{"compound": "bilayer IrPS3", "method": "ML-r2SCAN+rVV10", "remark": "this method failed a lab check", "work of separation [J/m^2]": 0.314}
{"compound": "La6PtTe5", "space_group": "R3m, #160", "system": "Pt and Te on each other's sites, charge: 0", "method": "ML-r2SCAN", "swap energy ΔE_swap for two nearby atoms [eV]": 1.19}
{"compound": "amorphous Mg27Sr11Te62", "method": "ML-r2SCAN+rVV10", "remark": "a learned potential made the glass", "Young's modulus E [GPa]": 30.3}
{"compound": "ZnCoNpO6", "space_group": "P-31c, #163", "system": "calculated at 300 K", "method": "ML-r2SCAN+U", "lattice thermal conductivity κl in the absence of isotopic disorder [W/(m·K)]": 4.2}